amorphous La42Al38Si20 oxynitride with 11% N was studied in ML-r²SCAN+rVV10 (remark: a learned potential made the glass), where its gravimetric density equals 4.6 g/cm^3. the TiRu–F-terminated diamond(001) interface was studied in ML-r²SCAN with HSE06 band edges (remark: this method failed a lab check), where its n-SBH equals 0.7 eV.